Approximate values from a learned model for real and hypothetical materials.

Q: What does ML-r²SCAN+rVV10 with HSE06 band edges give for a film of PbSe (100) on KNO₃ (112̄0)?
A: The ΔE_v (PbSe relative to KNO₃) is 3.61 eV.

Task: estimate the ML-r²SCAN+rVV10 result for AsCaCu₂Se₄ [Pmn2₁].
Answer: plasma frequency ω_p 1.91 eV

Task: estimate the ML-r²SCAN+rVV10 result for a neutral vacant iodine site in Ag₄CdI₆ [P4/mnc] (μ_I at the I-rich limit).
Answer: defect formation enthalpy ΔH_f 2.04 eV

Q: What does ML-r2SCAN meta-GGA give for amorphous Hf87Al8Nb5 oxide (remark: a learned potential made the glass)?
A: The static k value is 18.9.

Task: estimate the ML-r2SCAN meta-GGA result for Nb₂P₅V₄ [C2/m].
Answer: ρ(300 K) 85 μΩ cm

Task: estimate the ML-HSE06 hybrid DFT result for chlorine incorporated on the oxygen sublattice in Ag₂GeO₃ [P2₁2₁2₁] (remark: further charges may be stable).
Answer: E(+1/0) - E_VBM 1.22 eV

Q: What does ML-r2SCAN meta-GGA give for AgMo₂Se₄ [R3̄c]?
A: The shear modulus is 21.8 GPa.

Task: estimate the ML-r2SCAN meta-GGA result for K₃Nb₂O₉Os [P3̄m1].
Answer: shear modulus 124 GPa